Values estimated by a neural network for real and hypothetical materials

CoRh₂Pt₅ (Fmmm, no. 69) / ML-r²SCAN / permittivity at 633 nm (ε2) 27.9
MgTi₂Nb (P4/mmm, no. 123) / ML-r²SCAN / permittivity at 633 nm (ε2) 22.7
CeV₂In₂₀ (Fd3̄m, no. 227) / ML-r²SCAN / permittivity at 633 nm (ε2) 29.2
SePtIn₂ (Cmcm, no. 63) / ML-r²SCAN / permittivity at 633 nm (ε2) 13.8
HfTa₅Mn₆ (Cmmm, no. 65) / ML-r²SCAN / permittivity at 633 nm (ε2) 32.3
TaPd₂As (Cmcm, no. 63) / ML-r²SCAN / permittivity at 633 nm (ε2) 23.5
YMgPdAu (F4̄3m, no. 216) / ML-r²SCAN / permittivity at 633 nm (ε2) 4.1
Sr₃Mg₃Nb₅Zn₉Ni₄ (Cmmm, no. 65) / ML-r²SCAN / permittivity at 633 nm (ε2) 22.5
CuAsSe (R3̄m, no. 166) / ML-r2SCAN+rVV10 / permittivity at 633 nm (ε2) 5.4
La₃Y₃MgSe₈ (P6₃/mmc, no. 194) / ML-r2SCAN+rVV10 / permittivity at 633 nm (ε2) 2.7
Zr2Co3Ir (R-3m) / ML-r²SCAN / permittivity at 633 nm (ε2) 30.2
Eu₃Nb₄Cu₃S₃O₉ (R3m, no. 160) / ML-r²SCAN / permittivity at 633 nm (ε2) 3.6